ML-r²SCAN+rVV10 with HSE06 band edges predicts that Pm-3m HfRu(110) on Fm-3m PbS(100) (remark: this method failed a lab check) has an electron barrier of -0.08 eV.